Surrogate-model predictions

We ran ML-r²SCAN+rVV10 on cubic Ir (111)/B2 LiTl (110) and found that its work of separation is 3.14 J/m².

When cubic HfN (100)/cubic Ag2O (110) is calculated with ML-r²SCAN+rVV10 (remark: this method failed a lab check: work of separation), the work of separation is 3.87 J/m².

When orthorhombic MoP2 (010)/C54 RuAl2 (101) is calculated with ML-r²SCAN+rVV10 (remark: this method failed a lab check: work of separation), the work of separation is 2.17 J/m².

When P63/mmc BN(0001) on I4/mmm Ca2ZnN2(110) is calculated with ML-r²SCAN+rVV10, the work of separation is 0.26 J/m².

We ran ML-r²SCAN+rVV10 on orthorhombic Sr2Si (001)/tetragonal SrO2 (001) and found that its work of separation is 1.39 J/m².

We ran ML-r²SCAN+rVV10 on rhombohedral Bi (01-15)/rhombohedral MgAl2Se4 (0001) (remark: this method failed a lab check: work of separation) and found that its work of separation is 0.19 J/m².

We ran ML-r²SCAN+rVV10 on orthorhombic ZrSi (001)/AlB2-type ThNi2 (10-11) and found that its work of separation is 2.99 J/m².

We ran ML-r²SCAN+rVV10 on body-centered cubic Ta (110)/orthorhombic Ta5B6 (010) and found that its work of separation is 6.3 J/m².

When tetragonal Ti3Ge (101)/hexagonal SrAg5 (0001) is calculated with ML-r²SCAN+rVV10, the work of separation is 2.33 J/m².

When MgCu2-type YNi2 (100)/fcc Cu (100) is calculated with ML-r²SCAN+rVV10, the work of separation is 3.52 J/m².

When hexagonal YSi2 (10-10)/tetragonal TaO2 (110) is calculated with ML-r²SCAN+rVV10, the work of separation is 1.28 J/m².

When rhombohedral LaAlO3 (10-14)/orthorhombic OsAs2 (010) is calculated with ML-r²SCAN+rVV10, the work of separation is 0.92 J/m².